# Machine-learning estimates for possibly hypothetical materials (not first-principles results)

the GaAsSb (56.25% Sb)/MgS interface (substrate: GaSb(001)) was studied in ML-HSE06 + SOC (remark: this method failed a lab check), where its hole barrier from the first layer into the second equals 2.39 eV. the AlAsP (12.5% P)/Al<sub>0.375</sub>Ga<sub>0.625</sub>P<sub>0.6875</sub>Sb<sub>0.3125</sub> interface (substrate: Si<sub>0.75</sub>Ge<sub>0.25</sub>(001)) was studied in ML-HSE06 + SOC (remark: this method failed a lab check), where its hole barrier from the first layer into the second equals -0.72 eV. Within ML-HSE06 + SOC, the In<sub>0.3125</sub>Ga<sub>0.6875</sub>As<sub>0.5</sub>P<sub>0.5</sub>/AlAsSb (56.25% Sb) interface (substrate: InP(001)) (remark: this method failed a lab check) is found to have a hole barrier from the first layer into the second of -0.08 eV. the InGaAs (43.75% In)/ZnSSe (81.25% Se) interface (substrate: In<sub>0.9375</sub>Al<sub>0.0625</sub>As(001)) was studied in ML-HSE06 + SOC (remark: this method failed a lab check), where its hole barrier from the first layer into the second equals 0.69 eV. the GaAs/GaAsSb (56.25% Sb) interface (substrate: InP(001)) was studied in ML-HSE06 + SOC (remark: this method failed a lab check), where its hole barrier from the first layer into the second equals -0.27 eV. the InGaAs (68.75% In)/GaAsSb (12.5% Sb) interface (substrate: InP(001)) was studied in ML-HSE06 + SOC (remark: this method failed a lab check), where its hole barrier from the first layer into the second equals -0.20 eV. Within ML-HSE06 + SOC, the In<sub>0.3125</sub>Ga<sub>0.6875</sub>As<sub>0.3125</sub>Sb<sub>0.6875</sub>/Al<sub>0.6875</sub>Ga<sub>0.3125</sub>As<sub>0.25</sub>Sb<sub>0.75</sub> interface (substrate: InP(001)) (remark: this method failed a lab check) is found to have a hole barrier from the first layer into the second of 0.36 eV. In0.625Al0.375P/In0.125Al0.125Ga0.75Sb on InAs(001) was studied in ML-HSE06 + SOC (remark: this method failed a lab check), where its hole barrier from the first layer into the second equals -0.92 eV.